Surrogate-model predictions

I41/amd BaCu2O2(100) on Cmc21 Ge2ON2(110); ML-estimated r2SCAN+rVV10; ideal work of separation: 1.9 J/m2
Pm-3m Sc3InN(100) on Cmcm YGe3(010); ML-estimated r2SCAN+rVV10; ideal work of separation: 2.77 J/m2
P-62m TaN(11-20) on P4/mmm Ba2Nb5O9(001); ML-estimated r2SCAN+rVV10; ideal work of separation: 2.01 J/m2
I-42d MgGeAs2(110) on Cmcm KCuO2(010); ML-estimated r2SCAN+rVV10; ideal work of separation: 0.24 J/m2